Estimates for ideal, clean interfaces

compound & method & remark & work of separation [J/m2] \\
\hline
Pbcn FeAl$_{3}$Si$_{2}$(110) grown on P6$_{3}$/mmc Na$_{3}$P(0001) & surrogate r2SCAN+rVV10 & this method failed a lab check: work of separation & 1.09 \\
P$\bar{3}$m1 Nd$_{2}$O$_{2}$S(0001) grown on I4/mmm Ba$_{2}$ZrS$_{4}$(001) & surrogate r2SCAN+rVV10 & - & 0.62 \\
P2$_{1}$3 PdGa(100) grown on C2/c BiVO$_{4}$(010) & surrogate r2SCAN+rVV10 & this method failed a lab check: work of separation & 1.07 \\
Pm-3n Mo3Si(100) on P42/mnm MoO2(001) & surrogate r2SCAN+rVV10 & - & 3.39 \\
Pm$\bar{3}$m MgPd(111) grown on P6$_{3}$/mmc NbSe$_{2}$(0001) & surrogate r2SCAN+rVV10 & - & 1.49 \\
Pnma Ir3Si4(100) on I4/mcm Ir3Si(001) & surrogate r2SCAN+rVV10 & - & 4.65 \\
Fm-3m ThGe(100) on Pm-3m LaMg(100) & surrogate r2SCAN+rVV10 & - & 1.74 \\
Pm$\bar{3}$m KTaO$_{3}$(110) grown on Fd$\bar{3}$m Si(100) & surrogate r2SCAN+rVV10 & - & 2.01 \\
P6$_{4}$22 TaSi$_{2}$(10$\bar{1}$0) grown on F$\bar{4}$3m GaAs(110) & surrogate r2SCAN+rVV10 & this method failed a lab check: work of separation & 1.77 \\
Pm-3m VIr3(111) on Im-3m Nb(111) & surrogate r2SCAN+rVV10 & - & 4.64 \\
Fm$\bar{3}$m Li$_{2}$Se(110) grown on P3$_{2}$21 SiO$_{2}$(10$\bar{1}$1) & surrogate r2SCAN+rVV10 & - & 1.57 \\
P4/mmm CuAu(001) grown on I4/mmm TaNi$_{2}$(112) & surrogate r2SCAN+rVV10 & - & 4.1 \\
Pm$\bar{3}$m ScPd$_{3}$(110) grown on R$\bar{3}$m Bi(01$\bar{1}$2) & surrogate r2SCAN+rVV10 & - & 2.19 \\
P6/mmm NdGa2(0001) on I4/mcm TiSb2(112) & surrogate r2SCAN+rVV10 & - & 2.32 \\
Ccce AuSn$_{4}$(010) grown on I4/mmm TiAl$_{3}$(101) & surrogate r2SCAN+rVV10 & - & 2.11 \\
Fm-3m Au(111) on Pmmn Cu3Al(100) & surrogate r2SCAN+rVV10 & - & 2.85 \\
I4/mmm La2BiO2(101) on C2/m CuAl(10-1) & surrogate r2SCAN+rVV10 & - & 1.44 \\
P6$_{3}$/mmc ScAl$_{3}$C$_{3}$(0001) grown on R$\bar{3}$m CuAlO$_{2}$(11$\bar{2}$0) & surrogate r2SCAN+rVV10 & - & 1.56 \\
Fm$\bar{3}$m HfB$_{12}$(110) grown on Cmc2$_{1}$ BaZnF$_{4}$(010) & surrogate r2SCAN+rVV10 & this method failed a lab check: work of separation & 1.3 \\
P2$_{1}$/c Ca$_{3}$WO$_{6}$(010) grown on Cmce BaSiN$_{2}$(010) & surrogate r2SCAN+rVV10 & - & 0.71 \\
Fd$\bar{3}$m LiGa(110) grown on Fm$\bar{3}$m TaN(100) & surrogate r2SCAN+rVV10 & - & 1.66 \\
ZrO$_{2}$(001) (baddeleyite structure)–Al(001) interface & surrogate r2SCAN+rVV10 & this method failed a lab check: a work of adhesion's change between two substrates & 1.31 \\
Pm$\bar{3}$m SrMg(110) grown on Pn$\bar{3}$m Cu$_{2}$O(110) & surrogate r2SCAN+rVV10 & this method failed a lab check: work of separation & 2.58 \\
I4/mmm NbGa$_{3}$(001) grown on I4/mmm HfH$_{2}$(112) & surrogate r2SCAN+rVV10 & - & 2.32 \\